Machine-learning estimates (not first-principles results).

Q: What does ML-r2SCAN+D3 give for amorphous Ge40Si13Te27Se20 (remark: a learned potential made the glass)?
A: The estimated electronic band gap ignoring tail states is 1.2 eV.

Task: estimate the ML-r2SCAN+D3 result for amorphous Ga7Si10S83 (remark: a learned potential made the glass).
Answer: estimated electronic band gap ignoring tail states 2.2 eV

Q: What does ML-DFT-HSE06 give for amorphous Si29As12Se17S42 (remark: a learned potential made the glass)?
A: The estimated electronic band gap ignoring tail states is 3.1 eV.

Q: What does ML-DFT-HSE06 give for amorphous 48.1Y2O3·37SiO2·14.8MgO (remark: a learned potential made the glass)?
A: The estimated E_g including tail states is 5.3 eV.

Task: estimate the ML-r2SCAN+D3 result for amorphous As19Bi9Ga14S58 (remark: a learned potential made the glass).
Answer: estimated electronic band gap ignoring tail states 1.8 eV

Q: What does ML-r2SCAN+D3 give for amorphous Ge24Sb14Te58S4 (remark: a learned potential made the glass)?
A: The estimated electronic band gap ignoring tail states is 1.0 eV.

Q: What does ML-DFT-HSE06 give for amorphous Si0.79Mg0.21O1.11N0.453 (remark: a learned potential made the glass)?
A: The estimated E_g including tail states is 4.5 eV.

Q: What does ML-DFT-HSE06 give for amorphous Ge41Mg15Se36As8 (remark: a learned potential made the glass)?
A: The estimated electronic band gap ignoring tail states is 2.0 eV.

Q: What does ML-DFT-HSE06 give for amorphous 37.2La2O3·54SiO2·8.8Y2O3 (remark: a learned potential made the glass)?
A: The estimated E_g including tail states is 5.5 eV.

Task: estimate the ML-DFT-r2SCAN result for amorphous Si0.86Al0.14O1.31N0.414 (remark: a learned potential made the glass).
Answer: estimated E_g including tail states 4.0 eV

Q: What does ML-DFT-HSE06 give for amorphous Ga11Ge29Te14S46 (remark: a learned potential made the glass)?
A: The estimated electronic band gap ignoring tail states is 2.1 eV.

Q: What does ML-DFT-HSE06 give for amorphous Ge16Te23Se61 (remark: a learned potential made the glass)?
A: The estimated electronic band gap ignoring tail states is 1.9 eV.

Task: estimate the ML-DFT-r2SCAN result for amorphous Ga80Ta20 oxide (remark: a learned potential made the glass).
Answer: estimated E_g including tail states 3.5 eV

Q: What does ML-DFT-r2SCAN give for amorphous Si0.66Ta0.26La0.08O1.272N0.545 (remark: a learned potential made the glass)?
A: The estimated E_g including tail states is 2.6 eV.

Q: What does ML-r2SCAN+D3 give for amorphous As35Sb13Te52 (remark: a learned potential made the glass)?
A: The estimated electronic band gap ignoring tail states is 1.0 eV.

Task: estimate the ML-DFT-HSE06 result for amorphous 62.1SiO2·32.6SrO·5.3Sc2O3 (remark: a learned potential made the glass).
Answer: estimated E_g including tail states 5.6 eV

Q: What does ML-DFT-HSE06 give for amorphous AlO0.947N0.368 (remark: a learned potential made the glass)?
A: The estimated E_g including tail states is 3.9 eV.

Task: estimate the ML-DFT-HSE06 result for amorphous 88SiO2·12SrO (remark: a learned potential made the glass).
Answer: estimated E_g including tail states 5.5 eV

Task: estimate the ML-r2SCAN+D3 result for amorphous Ge35Sb11S54 (remark: a learned potential made the glass).
Answer: estimated electronic band gap ignoring tail states 1.8 eV

Q: What does ML-DFT-HSE06 give for amorphous Y0.57Te0.23La0.2O1.215N0.267 (remark: a learned potential made the glass)?
A: The estimated E_g including tail states is 3.4 eV.

Q: What does ML-DFT-HSE06 give for amorphous La57Si43 oxynitride with 40% N (remark: a learned potential made the glass)?
A: The estimated E_g including tail states is 3.8 eV.

Q: What does ML-r2SCAN+D3 give for amorphous Al3Ge14Se77S6 (remark: a learned potential made the glass)?
A: The estimated electronic band gap ignoring tail states is 1.7 eV.

Q: What does ML-DFT-r2SCAN give for amorphous 78.8SiO2·18.2Sc2O3·3Y2O3 (remark: a learned potential made the glass)?
A: The estimated E_g including tail states is 4.4 eV.

Task: estimate the ML-DFT-HSE06 result for amorphous Ge30As6Sb44Te20 (remark: a learned potential made the glass).
Answer: estimated electronic band gap ignoring tail states 1.2 eV